Machine-learning estimates, not calculations

According to surrogate HSE06, Ag substituting for La neighboring Al substituting for La in hexagonal lanthana has a binding energy Eb for (Ag_La–Al_La) (q = +1) formed from Ag_La (q = 0) + Al_La (q = +1) (positive means attraction) of 0.56 eV.

According to estimated HSE06, a substitutional Ba atom neighboring interstitial H in diamond (carbon) has a binding energy Eb for neutral defects (positive means attraction) of 3.66 eV.

According to ML-HSE06, Sr substituting for Ge neighboring interstitial Li in rutile germania in #136 has a binding energy Eb for neutral defects (positive means attraction) of 3.46 eV.

At the surrogate HSE06 level, Ba substituting for In neighboring the O self-interstitial in c-indium(III) oxide shows a binding energy Eb for (Ba_In–Oᵢ) (q = 0) formed from Ba_In (q = -1) + Oᵢ (q = +1) (positive means attraction) of 1.02 eV.

According to ML-HSE06, N substituting for O neighboring N substituting for O in cassiterite (stannic oxide) has a binding energy Eb for (N_O–N_O) (q = 0) formed from N_O (q = 0) + N_O (q = 0) (positive means attraction) of 0.32 eV.

At the ML-predicted HSE06 level, Li substituting for Hf neighboring S substituting for O in monoclinic hafnia in #14 shows a binding energy Eb for EF at midgap (positive means attraction) of 1.52 eV.

According to ML-HSE06, Ta substituting for Ce neighboring Y substituting for Ce in ceria (cerium dioxide) has a binding energy Eb for EF at midgap (positive means attraction) of 0.41 eV.

According to estimated HSE06, F substituting for O neighboring Sc substituting for Ti in rutile titania has a binding energy Eb for EF at midgap (positive means attraction) of 0.07 eV.

At the ML-predicted HSE06 level, Ag substituting for Si neighboring Ta substituting for Si in β-silicon nitride in #176 shows a binding energy Eb for (Ag_Si–Ta_Si) (q = -3) formed from Ag_Si (q = -3) + Ta_Si (q = 0) (positive means attraction) of 0.6 eV.

At the ML-HSE06 level, C substituting for Al neighboring interstitial C in sapphire (aluminum oxide) shows a binding energy Eb for EF at the CBM (positive means attraction) of 1.87 eV.

According to ML-estimated HSE06, Al substituting for Ga neighboring Mo substituting for Ga in β-gallium(III) oxide has a binding energy Eb for (Al_Ga–Mo_Ga) (q = +1) formed from Al_Ga (q = 0) + Mo_Ga (q = +1) (positive means attraction) of -0.02 eV.

According to ML-estimated HSE06, Li substituting for Sc neighboring N substituting for O in bixbyite scandia has a binding energy Eb for (Li_Sc–N_O) (q = 0) formed from Li_Sc (q = -2) + N_O (q = +2) (positive means attraction) of 2.01 eV.

At the ML-estimated HSE06 level, F substituting for O neighboring Ta substituting for Be in wurtzite beryllia in #186 shows a binding energy Eb for EF at the CBM (positive means attraction) of 1.74 eV.

According to ML-HSE06, Ga substituting for Zr neighboring La substituting for Zr in HZO (HfZrO₄) in #7 (ordered alloy phase) has a binding energy Eb for (Ga_Zr–La_Zr) (q = -4) formed from Ga_Zr (q = -3) + La_Zr (q = -1) (positive means attraction) of -0.18 eV.

At the ML-predicted HSE06 level, Si substituting for B neighboring Ta substituting for B in zinc-blende boron nitride shows a binding energy Eb for (Si_B–Ta_B) (q = +2) formed from Si_B (q = +1) + Ta_B (q = +1) (positive means attraction) of -0.47 eV.

At the estimated HSE06 level, Nb substituting for Zr neighboring Te substituting for O in monoclinic zirconium dioxide in #14 shows a binding energy Eb for (Nb_Zr–Te_O) (q = +3) formed from Nb_Zr (q = +1) + Te_O (q = +2) (positive means attraction) of 0.03 eV.